According to ML-r²SCAN, N5 Sc6 (11-22) (No. 193) has an E_surf of 1.8 J/m2. At the ML-r²SCAN+rVV10 level, Mg1 P1 Zn1 (11-26) (No. 160) shows an E_surf of 0.8 J/m2.